Machine-learning estimates, not calculations

Q: What does ML-estimated r2SCAN+rVV10 give for a M'-GdTaO₄(001)/orthorhombic Ge₂ON₂(110) stack?
A: The work of separation per unit area is 2.1 J/m2.

Q: What does ML-estimated r2SCAN+rVV10 give for a hexagonal rhenium(10-10)/enargite Cu₃AsS₄(010) stack (remark: this method failed a lab check: work of separation)?
A: The work of separation per unit area is 3.28 J/m2.

Task: estimate the ML-estimated r2SCAN+rVV10 result for an orthorhombic RuGa₂(001)/spinel cobalt(II,III) oxide (100) stack.
Answer: work of separation per unit area 2.77 J/m2

Task: estimate the ML-estimated r2SCAN+rVV10 result for Pnma HfSi(210) on I4/mmm In(001).
Answer: work of separation per unit area 1.5 J/m2

Q: What does ML-estimated r2SCAN+rVV10 give for a rhombohedral nickel(II) sulfide (11-20)/α-Ti₃AlC₂(0001) stack?
A: The work of separation per unit area is 4.08 J/m2.

Q: What does ML-estimated r2SCAN+rVV10 give for Fm-3m Ir2P(110) on P63/mmc Pt2Si3(0001)?
A: The work of separation per unit area is 3.25 J/m2.

Q: What does ML-estimated r2SCAN+rVV10 give for a tantalum nitride (11-20) (P-6m2)/tetragonal copper indium sulfide (101) stack (remark: this method failed a lab check: work of separation)?
A: The work of separation per unit area is 2.33 J/m2.

Q: What does ML-estimated r2SCAN+rVV10 give for a tetragonal cadmium germanium arsenide (101)/cubic gallium antimonide (100) stack?
A: The work of separation per unit area is 0.81 J/m2.